Rough figures, taken from calculations and perturbed at random

| compound | symmetry | system | theory | migration barrier (along [0 0 1]) [eV] |
|---|---|---|---|---|
| HfO2 | Pca21 | C migration by the vacancy mechanism, polar orthorhombic, on O's site, paired with a vacancy of O, charge 0 | approximate HSE06 | 1.35 |